KCu4AsS4 in P21 by ML-r2SCAN meta-GGA => distance to the next conduction band of its spin 0.0 eV
CrGa$_3$O$_5$F$_2$ in P$\bar{1}$ by ML-r2SCAN+U+rVV10 => distance to the next conduction band of its spin 0.4 eV